Approximate values from a learned model for real and hypothetical materials

## YSi2N3 (space group C2/m), Si on N's site
ML-HSE results
remark: further charges may be stable
charge-state transition level (0/−1) referenced to the VBM: 1.64 eV